Estimated by a model fitted to DFT

When chromium monoboride (010) deposited on titanium monoxide (201) is calculated with ML-estimated r2SCAN+rVV10, the ideal work of separation is 4.12 J/m^2.
We ran ML-estimated r2SCAN+rVV10 on Fdd2 PtF4(110) on I41/a SrMoO4(101) and found that its ideal work of separation is 0.81 J/m^2.
We ran ML-estimated r2SCAN+rVV10 on rhodium(III) sulfide (100) deposited on Ba2ZrO4 (001) and found that its ideal work of separation is 0.97 J/m^2.
When tantalum hemicarbide (0001) deposited on molybdenum monocarbide (11-20) is calculated with ML-estimated r2SCAN+rVV10, the ideal work of separation is 5.32 J/m^2.
When silicon (100) deposited on perovskite calcium stannate (010) is calculated with ML-estimated r2SCAN+rVV10, the ideal work of separation is 1.97 J/m^2.
When RbLuS2 (0001) deposited on barium trisulfide (101) is calculated with ML-estimated r2SCAN+rVV10, the ideal work of separation is 0.41 J/m^2.
When TiRe (100) deposited on CuAu (101) is calculated with ML-estimated r2SCAN+rVV10, the ideal work of separation is 3.63 J/m^2.
We ran ML-estimated r2SCAN+rVV10 on lanthanum lutetium oxide (001) deposited on zinc tin arsenide (110) and found that its ideal work of separation is 1.22 J/m^2.
We ran ML-estimated r2SCAN+rVV10 on palladium monotelluride (0001) deposited on Hf2Te (001) and found that its ideal work of separation is 1.5 J/m^2.
We ran ML-estimated r2SCAN+rVV10 on titanium aluminide (001) deposited on Ru4Si3 (001) and found that its ideal work of separation is 4.76 J/m^2.
We ran ML-estimated r2SCAN+rVV10 on SrMg2Bi2 (0001) deposited on RbSmO2 (0001) and found that its ideal work of separation is 0.23 J/m^2.
We ran ML-estimated r2SCAN+rVV10 on KLaO2 (10-14) deposited on SrN2O6 (110) and found that its ideal work of separation is 0.54 J/m^2.
We ran ML-estimated r2SCAN+rVV10 on cubic cadmium selenide (110) deposited on rhombohedral alumina (0001) and found that its ideal work of separation is 0.78 J/m^2.
When dysprosium dihydride (111) deposited on YPt2 (111) is calculated with ML-estimated r2SCAN+rVV10, the ideal work of separation is 2.48 J/m^2.
When C2/m Sr2Ru3O10(100) on Cmcm YSi(001) is calculated with ML-estimated r2SCAN+rVV10, the ideal work of separation is 2.84 J/m^2.
When Gd2BiO2 (103) deposited on Hf5Ge3 (10-11) is calculated with ML-estimated r2SCAN+rVV10, the ideal work of separation is 2.29 J/m^2.
When P-31m CaSb2O6(10-12) on Fm-3m MgS(100) is calculated with ML-estimated r2SCAN+rVV10, the ideal work of separation is 0.95 J/m^2.
When P6222 NbGe2(0001) on Pm-3m FeNi3(100) is calculated with ML-estimated r2SCAN+rVV10, the ideal work of separation is 4.49 J/m^2.
When tantalum disulfide (0001) deposited on rhodium monotelluride (10-10) is calculated with ML-estimated r2SCAN+rVV10, the ideal work of separation is 0.39 J/m^2.
We ran ML-estimated r2SCAN+rVV10 on I4/mmm In(110) on R-3c Ga2O3(01-12) (remark: this method failed a lab check: work of separation) and found that its ideal work of separation is 0.88 J/m^2.
We ran ML-estimated r2SCAN+rVV10 on ruthenium (0001)/W-ended tungsten carbide-structured tungsten carbide (0001) (remark: this method has passed no lab check, and failed one on pairs that react) and found that its ideal work of separation is 6.07 J/m^2.
When vanadium (110) deposited on YPd3 (100) is calculated with ML-estimated r2SCAN+rVV10, the ideal work of separation is 4.45 J/m^2.
When Fm-3m Ir(100) on R-3m CuRhO2(10-11) is calculated with ML-estimated r2SCAN+rVV10 (remark: this method failed a lab check: work of separation), the ideal work of separation is 3.05 J/m^2.
When PrMg (110) deposited on titanium carbide (100) is calculated with ML-estimated r2SCAN+rVV10, the ideal work of separation is 2.21 J/m^2.
When R-3m GaGeTe(0001) on Pnma SrCaSn(100) is calculated with ML-estimated r2SCAN+rVV10, the ideal work of separation is 0.53 J/m^2.
We ran ML-estimated r2SCAN+rVV10 on Ti9Se2 (100) deposited on Pt2Ge3 (100) and found that its ideal work of separation is 4.15 J/m^2.
We ran ML-estimated r2SCAN+rVV10 on gallium (001) deposited on LaRh2 (100) and found that its ideal work of separation is 3.21 J/m^2.
We ran ML-estimated r2SCAN+rVV10 on barium hexafluorotitanate (11-20) deposited on sodium iodide (100) and found that its ideal work of separation is 0.22 J/m^2.
We ran ML-estimated r2SCAN+rVV10 on Pd7Se4 (110) deposited on MgAu (110) and found that its ideal work of separation is 2.14 J/m^2.
When Nb4N5 (001) deposited on rubidium hexachlorotellurate (100) is calculated with ML-estimated r2SCAN+rVV10 (remark: this method failed a lab check: work of separation), the ideal work of separation is 0.51 J/m^2.
When tin disulfide (0001) deposited on tetragonal germanium dioxide (110) is calculated with ML-estimated r2SCAN+rVV10, the ideal work of separation is 0.25 J/m^2.
When C2/m Pt3Si(11-1) on P6/mmm ThNi2(10-10) is calculated with ML-estimated r2SCAN+rVV10, the ideal work of separation is 3.97 J/m^2.